ML-r2SCAN predicts that CuGa$_{2}$PS$_{2}$ (I$\bar{4}$m2) has a stabilisation energy of the hole polaron of 18.2 meV.
ML-r2SCAN+rVV10 and r2SCAN gives CsYSe$_{2}$ (R$\bar{3}$m) a stabilisation energy of the hole polaron of 56 meV.
ML-r2SCAN predicts that LiB$_{2}$PN$_{4}$ (I$\bar{4}$2m) has a stabilisation energy of the hole polaron of 164 meV.
ML-r2SCAN predicts that Na$_{2}$SnBr$_{6}$ (Fm$\bar{3}$m) has a stabilisation energy of the hole polaron of 105 meV.
ML-r2SCAN+U gives LiSb$_{2}$(PO$_{4}$)$_{3}$ (P$\bar{4}$2m) a stabilisation energy of the hole polaron of 355 meV.
ML-r2SCAN+rVV10 and r2SCAN gives Rb2CrS4 (Pnma) a stabilisation energy of the hole polaron of 61 meV.
ML-r2SCAN+rVV10 and r2SCAN predicts that CsMgI$_{3}$ (R3m) has a stabilisation energy of the hole polaron of 81 meV.
ML-r2SCAN gives Ba3HgPdO6 (R-3c) a stabilisation energy of the hole polaron of 159 meV.
ML-r2SCAN gives Ba$_{3}$Al$_{21}$In$_{3}$GaN$_{27}$ (P$\bar{3}$m1) a stabilisation energy of the hole polaron of 200 meV.
ML-r2SCAN+rVV10 and r2SCAN predicts that MgZnTeS (R3m) has a stabilisation energy of the hole polaron of 34 meV.
ML-r2SCAN gives Sc$_{3}$AsO$_{7}$ (Cmcm) a stabilisation energy of the hole polaron of 251 meV.
ML-r2SCAN predicts that ordered Cd$_{0.25}$Zn$_{0.75}$S (P$\bar{4}$3m) has a stabilisation energy of the hole polaron of 49 meV.